# Surrogate-model predictions for materials that may not exist (not first-principles results)

[ML-hybrid DFT (HSE06)] Ca2YAgHg2O6 in P2_1/m: predicted band gap = 3.2 eV
[ML-r2SCAN+rVV10] CsH6I3 in P-1: predicted band gap = 4.3 eV
[ML-DFT (r2SCAN)] NaC2N3 in P2_1/c: electronic permittivity by r2SCAN = 2.7
[ML-DFT (r2SCAN)] SrSn2Bi2 in R-3m, neutral Sr vacancy, Sr-rich: formation energy = 2.7 eV
[ML-r2SCAN+rVV10] lithium beryllium aluminum sulfide LiBe2AlS4 in Pna2_1, temp. 300 K: isotopically pure lattice thermal conductivity = 25 W/(m K)
[ML-DFT (r2SCAN)] niobium nitride Nb5N6 in P6_3/mcm: phonon-limited resistivity at 300 K = 149 μΩ cm
[ML-DFT (r2SCAN)] BaAl3Ga2Ag10Sn in P6/mmm: plasma frequency = 4.7 eV
[ML-r2SCAN+rVV10] Ir (111) coating on PdSi (011) (remark: this method failed a lab check): work of separation = 3.8 J/m²
[ML-hybrid DFT (HSE06)] lanthanum niobium oxide La6NbO12 in R-3: predicted band gap = 0.0 eV
[ML-r2SCAN and r2SCAN+rVV10] C10H16Cl2N4 in C2/c: static dielectric constant = 4.0
[ML-hybrid DFT (HSE06)] Nd3Ga5Co2SiO17 in P-3m1 (remark: 4f levels left out): predicted band gap = 4.2 eV
[ML-DFT (r2SCAN)] intermetallic Y2IrRhAl in Imm2: formation energy = -1.0 eV/atom